| Crystal | Symmetry | Theory | Hole effective mass [mₑ] |
|---|---|---|---|
| HfVO4·H2O | P-1 | ML-r2SCAN | 11 |
| ZnMn2O8 | P-3 | ML-r2SCAN+rVV10 | 4 |